hexagonal Sr₃InN₃ in P6₃/m / ML-r2SCAN / effective mass of electrons in the (001) plane 0.24 mₑ